- NbN (100) [Fm-3m]/SrAgP (10-10) [P6_3/mmc] interface: ML-r2SCAN+rVV10 (remark: this method failed a lab check) ideal work of separation (W_sep) 0.88 J/m^2
- Cs9AsTe3 (space group I2_13): ML-r2SCAN+rVV10 (remark: without LO-TO splitting) highest phonon wavenumber at q = 0 (without LO–TO splitting) 126 1/cm
- BaMgSnS4 (010) surface (space group Pmc2_1): ML-r2SCAN+rVV10 IP 6.07 eV
- amorphous 61TeO2·30TiO2·9PbO: ML-r²SCAN (remark: a learned potential made the glass) total dielectric constant (electronic + ionic) 24.5